ML-r2SCAN meta-GGA gives Sc4C2SCl in I222 an estimated energy band gap of 0.00 eV.
ML-r2SCAN+rVV10 predicts that K<sub>3</sub>P<sub>2</sub>Br<sub>6</sub>Cl<sub>3</sub> in No. 164 has an estimated energy band gap of 1.81 eV.
ML-r2SCAN meta-GGA predicts that MnFeCr<sub>10</sub>N<sub>12</sub> in No. 99 has an estimated energy band gap of 0.00 eV.
ML-r2SCAN meta-GGA gives Y<sub>3</sub>Pt<sub>8</sub>Au in No. 160 an estimated energy band gap of 0.00 eV.
ML-r2SCAN+rVV10 gives RaMgBr4 in I41/a an estimated energy band gap of 4.81 eV.
ML-r2SCAN+rVV10 gives Nb<sub>5</sub>Cr<sub>3</sub>In<sub>2</sub>AsSe<sub>21</sub> in No. 25 an estimated energy band gap of 0.00 eV.
ML-r2SCAN meta-GGA gives TaTi3MnPb2 in R-3m an estimated energy band gap of 0.00 eV.
ML-r2SCAN meta-GGA gives CaLa<sub>6</sub>B<sub>3</sub> in No. 11 an estimated energy band gap of 0.00 eV.